# Approximate values from a learned model for possibly hypothetical materials

Calculations on non-crystalline Co-B-Te (27 at.% B and 19 at.% Te, balance Co) with ML-r²SCAN (remark: a learned potential made the glass) yield an energy of formation ΔE_f of 0.09 eV/atom.
With ML-r²SCAN, we obtain for MnPtO4 (Fdd2, no. 43) a predicted energy gap of 0.40 eV.
With ML-r²SCAN, we obtain for LiTiW3Si8N16 (R3m, no. 160) a predicted energy gap of 0.00 eV.
Calculations on S on the Zn site in Sr2Zn7Hg8S17 (Pna2_1, no. 33) (growth conditions most conducive to defect formation) with ML-r2SCAN with HSE06 band edges (remark: further charges may be stable) yield a defect formation energy E^f for a mid-gap Fermi level of 1.61 eV.
With ML-r²SCAN, we obtain for a neutral Nb monovacancy in Nb7Ge3 (P6_3/mmc, no. 194) (under niobium-rich conditions) a formation enthalpy of 1.51 eV.
Calculations on CaW3O8 (C2/c) with ML-HSE yield a predicted energy gap of 0.49 eV.
Calculations on TbRhB2(100) (Pnma, no. 62) with ML-GGA-PBEsol yield a work function Φ of 2.78 eV.
Calculations on BaSc2S4 (Pnma, no. 62) with ML-r2SCAN+rVV10 yield an average LTC at 300 K excluding isotope scattering, from r2SCAN Boltzmann transport calculations of 4.1 W m-1 K-1.
With ML-r2SCAN+rVV10, we obtain for Sn(110)/tetragonal GeO2(100) (remark: this method failed a lab check) a separation work of 0.61 J/m².
With ML-r2SCAN, averaged at 300 K, over all directions, we obtain for Sr4PbTaN3 (P2_1, no. 4) a direction-averaged hole mass of 1.04 m_0.
With ML-PBEsol+U, we obtain for KBa2ReO6 (P21/c) (remark: without LO-TO splitting) a top zone-centre optical mode of 791 cm⁻¹.
With ML-r2SCAN+D4, we obtain for FeNi2Te (I4/mmm) a predicted energy gap of 0.00 eV.
With ML-r2SCAN+rVV10, we obtain for KF(100)/KMnF3(110) (remark: this method failed a lab check) a separation work of 0.38 J/m².
With ML-r²SCAN, we obtain for Y and Se on each other's sites in Y2Se3 (C2/m) (charge: 0) an E_f (close antisite pair) of 8.64 eV.
Calculations on non-crystalline Ge-Te-Sb (32 at.% Te and 8 at.% Sb, balance Ge) with ML-r2SCAN+rVV10 (remark: a learned potential made the glass) yield a density (d) of 5.50 g/cc.
Calculations on La0.5Bi0.5ScO3/KTaO3 on BaSnO3(001) with an ML model of a dielectric-dependent hybrid with spin–orbit coupling (remark: this method failed a lab check) yield a valence band step from KTaO3 to La0.5Bi0.5ScO3 of 0.55 eV.
With ML-r2SCAN+rVV10, we obtain for non-crystalline aluminum zirconium hafnium oxide (Al0.79Zr0.18Hf0.03O1.605) (remark: a learned potential made the glass) a Young's modulus of elasticity of 155 GPa.
Calculations on LiNbMoO6 (Pnma, no. 62) with ML-r²SCAN yield an effective mass of holes of 3.9 m_0.
Calculations on BiIr2 (Fd-3m, no. 227) with ML-r2SCAN+rVV10 yield a heat of formation of 0.19 eV/atom.
Calculations on Ba2Tl6Cd3Si3Se14 (P6_3/m, no. 176) with ML-HSE06 with spin-orbit coupling where it matters, averaged at 300 K, over all directions yield an average effective mass of holes with the HSE06 hybrid functional of 0.84 m_0.
With ML-r²SCAN, we obtain for non-crystalline Te-S-Ge (26 at.% S and 16 at.% Ge, balance Te) (remark: a learned potential made the glass) a static dielectric constant ε_0 of 19.8.
Calculations on ScCoNi2 (Cmcm) with ML-r²SCAN yield a modulus of rigidity of 62 GPa.
With ML-r2SCAN+rVV10, we obtain for non-crystalline TaON (33.2 at.% Ta, 34.8 at.% O and 32.1 at.% N) (remark: a learned potential made the glass) a Young's modulus of elasticity of 143 GPa.
With ML-r²SCAN, we obtain for Ti2V2W2MoZn (P4mm, no. 99) a modulus of rigidity of 60 GPa.